Machine-learning estimates, not calculations

Q: What does ML-r2SCAN+rVV10 give for I4/mcm W5Si3(100) on R-3c TeO3(10-11) (remark: this method failed a lab check: work of separation)?
A: The work of separation per unit area is 4.85 J/m2.

Task: estimate the ML-r2SCAN+rVV10 result for Co(111) [Fm$\bar{3}$m] on top of Bi$_2$Te$_3$(0001) [R$\bar{3}$m] (remark: this method failed a lab check: work of separation).
Answer: work of separation per unit area 1.29 J/m2

Q: What does ML-r2SCAN+rVV10 give for Pb$_2$ZrTiO$_6$(110) [I4mm] [perovskite (100)] on top of LuNbO$_4$(010) [C2/c]?
A: The work of separation per unit area is 0.96 J/m2.

Task: estimate the ML-r2SCAN+rVV10 result for CuPd(110) deposited on Ti$_2$N(101) (remark: this method has passed no lab check, and failed one on pairs that react).
Answer: interface separation energy 3.47 J/m2